# Machine-learning estimates for materials that may not exist (not simulated directly)

[ML-DFT (r2SCAN)] BaRhIn2 [Cmcm]: resistivity–mean free path product (ρλ) = 20.5 ×10⁻¹⁶ Ω m²
[ML-DFT (r2SCAN)] Sr2VZrO6 [P21/c]: vibrational Helmholtz energy A_vib at 100 K = 55.7 meV/atom
[ML-hybrid DFT (HSE06)] NaNS₂O₄F₂ [P2₁/c, monoclinic]: estimated lowest direct energy gap with spin–orbit effects = 7.81 eV
[ML-DFT (r2SCAN)] Au₁₄ScZn [P6̄m2, hexagonal]: minimum unscreened plasma energy over polarizations = 5.27 eV